Learned estimates of DFT results for real and hypothetical materials:

ML-r2SCAN run on CuRuY4 (#123) finished: formation energy per atom = -0.20 eV/atom
ML-r2SCAN run on BaBr2·2H2O (C2/c) finished: formation energy per atom = -1.58 eV/atom